Predictions of a model fitted to DFT for known or invented materials.

| Crystal | Space group | Case | Theory | Remark | Result |
|---|---|---|---|---|---|
| Co(0001) on Pt2Si(100) (ThH2 structure) | - | - | ML-r²SCAN+rVV10 | this method failed a lab check | interfacial cleavage energy 3.6 J/m2 |
| non-crystalline Bi–Al–P (69 at.% Bi, 17 at.% Al and 14 at.% P) | - | - | ML-DFT (r2SCAN) | a learned potential made the glass; the modulus is about 15% above a fully relaxed glass's | Young's modulus of elasticity 33 GPa |
| monoclinic Bi2ZnS4 | C2/m | - | ML-r²SCAN and PBEsol+U | - | total (electronic + ionic) dielectric constant 52 |
| Li2TcIn | P4/mmm | - | ML-DFT (r2SCAN) | - | predicted bandgap 0.0 eV |
| amorphous Zn32Ge19Te49 | - | - | ML-r²SCAN+D3 | a learned potential made the glass | predicted bandgap without tail states 1.3 eV |
| triclinic La27Pt17Ga | P1 | - | ML-DFT (r2SCAN) | - | formation energy -1.0 eV atom⁻¹ |
| monoclinic ordered Cs1.5K0.5CdSn | Pm | - | ML-hybrid DFT (HSE06) | - | predicted bandgap 0.6 eV |
| tetragonal Mg2AlNbN4 | P41 | - | ML-hybrid DFT (HSE06) | - | predicted bandgap 3.1 eV |
| Mg2CdCuS4 | I-42m | (103) surface | ML-DFT (r2SCAN) | - | ionization energy 5.8 eV |
| Li2BeGeSe4 | I-4 | - | ML-r²SCAN, quasi-harmonic to first order | - | direction-averaged linear expansion coefficient αL(300 K) computed with the r2SCAN functional 11 ppm/K |
| FrLaHgSe3 | Cmcm | - | ML-r²SCAN+rVV10 | - | predicted bandgap 1.8 eV |
| V3RhGe8 | Pm-3m | - | ML-DFT (r2SCAN) | - | predicted bandgap 0.0 eV |
| tetragonal Ta10SiP2Pd5 | P4/mmm | (1 0 3)-oriented surface | ML-RPBE | - | E_ads(H) from RPBE -0.8 eV |
| triclinic Mg11Cu2Sb8 | P-1 | Ti dopant on a Cu site, defect formation energy minimized over growth conditions | ML-r²SCAN+rVV10 with HSE06 band edges | further charges may be stable | defect formation energy at mid-gap 1.5 eV |
| orthorhombic La2Pd3As | Fmmm | - | ML-DFT (r2SCAN) | - | plasma frequency ωp 1.9 eV |
| Fm-3m RbI(100)/Pmn21 Ag3PSe4(110) interface | - | - | ML-r²SCAN+rVV10 | this method failed a lab check | work of separation (WoS) 0.2 J/m2 |